Throughout this document, values are a machine-learned model's estimates of what the named functional would produce, not calculations or measurements. Some random noise has been added.

In ML-predicted r2SCAN, the segregation energy per dopant atom associated with substitutional zinc on the Ge site at an interface site in the Er3Si5 (AlB2 type with ordered vacancies)/Ge(110) stack (remark: an idealized interface) is about -1.3 eV.
Checked the ML-predicted r2SCAN relaxed separation work (lower of the values for leaving the impurity on the film or on the substrate) for the CoAl(110)/TiSi2(001) (C54 structure) junction incorporating phosphorus at a coverage of 0.43 ML (remark: not checked against measurements) and got 1.70 J/m^2.
For reference, the ML-predicted r2SCAN best-site segregation energy (interface minus semiconductor interior) for an interface between Os (hcp) and Ge(111) containing the tin-on-Ge substitution (remark: an idealized interface) is -0.34 eV.
Within the ML-predicted HSE06 approximation, the pairing energy (neutral defects, positive means attraction) for the Al–Cr complex (Alᵢ–Crᵢ) in alpha-Al₂O₃ takes the value -0.58 eV.
Turning to the iron interstitial at an interface site in the ZrGa/Si(110) stack (remark: an idealized interface), the ML-predicted r2SCAN interface segregation energy (lowest-energy interface site minus semiconductor bulk site) amounts to -2.6 eV.
Our ML-predicted HSE06 estimate of the attachment energy (one extra neutral interstitial joining a neutral cluster, positive if bound) for diamond-cubic germanium containing oxygen at an interstitial site attached to a vacant site bordered by three B in substitutional positions is 2.41 eV.
ML-predicted HSE06 | a defect pair of a zirconium substitutional and a vanadium interstitial in diamond-cubic germanium | pair binding energy for neutral pair from neutral constituents (> 0 is attractive) | 1.8 eV
